ML estimates for real and hypothetical materials (not first-principles results).

| compound | space group | case | method | remark | result |
|---|---|---|---|---|---|
| barium metaniobate (BaNb<sub>2</sub>O<sub>6</sub>) | Pbam, #55 | Nb interstitial (Nb<sub>i</sub>) | ML-DD-RSH-CAM | further charges may be stable | ε(1+/0) − E<sub>v</sub> 4.5 eV |
| Al<sub>0.6</sub>Y<sub>0.4</sub>O<sub>1.5</sub> deposited on 4H-SiC | - | - | ML-r²SCAN with hybrid band edges | a learned potential made the glass; this method failed a lab check | conduction band lineup (Al<sub>0.6</sub>Y<sub>0.4</sub>O<sub>1.5</sub> measured from 4H-SiC) 0.8 eV |
| Bi2Co2O7 | Fd-3m | (311) surface | ML-r2SCAN | - | surface formation energy 0.8 J m⁻² |
| Rb<sub>2</sub>Ca<sub>2</sub>H<sub>6</sub>RhAu | Pma2, #28 | - | ML-r2SCAN | - | hole effective mass 2.3 m_0 |
| amorphous Ti48La46Pb6 oxide | - | - | ML-r2SCAN | a learned potential made the glass | static dielectric constant 25 |
| Bi<sub>2</sub>GeO<sub>5</sub> | Cmc2<sub>1</sub>, #36 | (310) facet, from the bulk band edges | ML-HSE06 | - | ionisation energy 7.4 eV |
| potassium zinc gallium phosphide K<sub>2</sub>Zn<sub>2</sub>Ga<sub>7</sub>P<sub>9</sub> | Imm2, #44 | Ga-site Mg (MgGa) | ML-HSE06 | further charges may be stable | ε(0/1-) − E<sub>v</sub> 0.1 eV |
| La-Mg-Pt compound LaMgPt<sub>2</sub> | C2, #5 | - | ML-r2SCAN | - | plasma frequency 3.1 eV |
| Ba<sub>3</sub>SrAsO<sub>6</sub> | R-3, #148 | - | ML-r2SCAN | - | electronic dielectric constant 4.2 |
| Mo(110)/Ba<sub>2</sub>PbO<sub>4</sub>(001) contact | - | - | ML-r²SCAN+rVV10 with HSE06 band edges | this method failed a lab check | E<sub>c</sub> − E<sub>F</sub> at the interface -0.2 eV |
| Sr<sub>2</sub>MgIn<sub>3</sub>Ga<sub>4</sub>Ag<sub>5</sub> | Cmmm, #65 | - | ML-r2SCAN | - | shear modulus of elasticity 26 GPa |
| Sc-W-Fe compound ScW<sub>2</sub>Fe<sub>9</sub> | R-3m, #166 | - | ML-r2SCAN | - | ρ(300 K) 53 micro-ohm cm |
| (001)-oriented SrZnBi2 surface | I4/mmm | - | ML-r²SCAN+rVV10 | - | work function Φ 4.3 eV |
| (Ce,Tm)O<sub>x</sub>-inserted amorphous SiO<sub>2</sub>/HfO<sub>2</sub> (inserted cations: 50% Ce, 50% Tm) | - | - | ML-r2SCAN | a learned potential made the glass; this method failed a lab check; the HfO2 is largely crystalline | Vth change -0.38 V |
| Nb<sub>3</sub>Si<sub>3</sub>TeOs<sub>3</sub>Rh<sub>2</sub> | P-3m1, #164 | - | ML-r2SCAN | - | bulk modulus K 161 GPa |
| Sr2AuN | R3m | Sr–N exchange defect, charge: 0 | ML-r2SCAN | - | E<sub>f</sub> (close antisite pair) 6.4 eV |
| Ga<sub>4</sub>FeSb<sub>9</sub>Pd<sub>8</sub> | Fmmm, #69 | - | ML-r2SCAN | - | bulk modulus K 97 GPa |
| Ir<sub>2</sub>SiS<sub>3</sub> | Pnma, #62 | - | ML-HSE06 | - | estimated E<sub>g</sub> 1.3 eV |
| KHg(NO3)Br2 | P63/mmc | - | ML-r²SCAN+rVV10 | - | hole effective mass 12 m_0 |
| zirconium nickel rhodium boride Zr<sub>2</sub>Ni<sub>2</sub>Rh<sub>4</sub>B | I4/mmm, #139 | - | ML-r2SCAN | - | shear modulus of elasticity 91 GPa |
| amorphous silicon tantalum yttrium oxynitride (Si<sub>0.64</sub>Ta<sub>0.34</sub>Y<sub>0.02</sub>O<sub>1.389</sub>N<sub>0.514</sub>) | - | - | ML-r2SCAN | a learned potential made the glass | estimated E<sub>g</sub> (with band tails) 2.5 eV |
| amorphous Ca92Bi8 oxide | - | - | ML-r²SCAN with HSE06's shift | a learned potential made the glass; this method failed a lab check | estimated optical band gap E<sub>g</sub> from the Tauc plot 3.5 eV |
| Pb<sub>4</sub>GeSeS<sub>4</sub> | R3m, #160 | (10-11) facet | an ML model of the study of adsorption in HSE06+D4 (starting from r²SCAN+rVV10's structures) | - | ΔE<sub>ads</sub> of S (HSE06-D4) 0.3 eV |
| yttrium lanthanum sulfide Y<sub>3</sub>LaS<sub>2</sub> | C2/c, #15 | (31-1) facet | ML-r²SCAN+rVV10 | - | work function Φ 2.8 eV |